The numbers that follow are not calculations or measurements: all are machine-learned estimates of what the specified method would give. Some random noise has been added.

In estimated r2SCAN+rVV10, the relaxed separation work (lower of the values for leaving the impurity on the film or on the substrate) associated with a film of Nb(110) on HfSi2(111) (C49 structure) with O impurities at 1.4e15 cm⁻² at the interface (remark: this method has passed no lab check, and failed one on pairs that react) is 1.2 J/m².
For the interface between Ir(001) and rock salt-type NaF(001) containing a sheet density of 3.2e14 Cr atoms per cm² (remark: not checked against measurements), the estimated r2SCAN relaxed separation work (lower of the values for leaving the impurity on the film or on the substrate) is 0.92 J/m2.
According to estimated r2SCAN, the interfacial work of separation for Pt(001) deposited over Cr impurities at 8.3e14 cm⁻² on rutile-type IrO2(100) (remark: not checked against measurements) equals 2.4 J/m².
In this work, the relaxed work of adhesion for Pd(111) deposited over Mg impurities at 9.5e14 cm⁻² on MoB(112) (α-MoB structure) (remark: not checked against measurements) at the estimated r2SCAN level is about 2.25 J/m2.
Within the estimated r2SCAN approximation, the relaxed work of separation (cost per unit area of detaching the film, with the impurity on the more favourable face) for orthorhombic perovskite-type LaScO3(010) coated with Mo(110), with B at 1.00 monolayer coverage at the boundary (remark: not checked against measurements) takes the value 1.6 J/m2.
Evaluating the separation energy per unit area (after relaxation, impurity kept on the side that minimizes the energy) for bixbyite-type Sc2O3(110) covered first with a sheet density of 1.0e15 H atoms per cm² and then with Fe(110) (remark: not checked against measurements) with estimated r2SCAN gives 1.1 J/m².
The value we adopt for the estimated r2SCAN+rVV10 work of separation (relaxed separated slabs minus the joined interface, per unit area, with the impurity on its preferred side) of Bi(0001) bonded to Mo-ended rhombohedral MoB2-type MoB2(0001) with 5.6e14 atoms/cm² of F in between (remark: this method has passed no lab check, and failed one on pairs that react) is 0.8 J/m2.
Using estimated r2SCAN+rVV10, we find that the relaxed work of separation for Au(111) in contact with RuO2(101) (rutile structure) across an interface containing 7.2 atoms of H per square nanometre (remark: this method has passed no lab check, and failed one on pairs that react) is 0.78 J/m2.
The estimated r2SCAN data give the interfacial work of separation (both surfaces relaxed, impurity retained by the one that binds it more strongly) for CuPd(110) on rutile-type RuO2(100) with 4.1 atoms of O per square nanometre where the two meet (remark: not checked against measurements) as 1.4 J/m².
Result for Ru(0001)/β-silicon nitride-type Si3N4(10-10) with F impurities at 1.0e15 cm⁻² between film and substrate (remark: this method failed its lab check), estimated r2SCAN+rVV10 level, relaxed work of separation (impurity left on the energetically preferred surface): 1.6 J/m².
Estimated r2SCAN predicts the relaxed separation energy per unit area for the Bi(0001)/N-ended TaN(10-12) (tungsten carbide structure) junction incorporating 2.17 ML of S (remark: not checked against measurements) to be 0.1 J/m2.
Within estimated r2SCAN+rVV10, the interfacial work of separation (both surfaces relaxed, impurity retained by the one that binds it more strongly) for the CuAu(101)-on-rhombohedral oxyfluoride-type YOF(0001) interface carrying O at 1/4 monolayer coverage (remark: this method failed a lab check: a work of adhesion's change between two substrates) comes to 0.64 J/m².
With estimated r2SCAN, the relaxed work of separation (impurity left on the energetically preferred surface) for the Cu(111)-on-NiGe(111) (MnP structure) interface carrying Cl impurities at 8.6e14 cm⁻² (remark: not checked against measurements) is 0.37 J/m².
Applied to Pt(001) on RuO2(110) (rutile structure) with a sheet density of 7.1e14 O atoms per cm² between them (remark: not checked against measurements), estimated r2SCAN gives the relaxed work of separation (cost per unit area of detaching the film, with the impurity on the more favourable face) as 1.0 J/m².
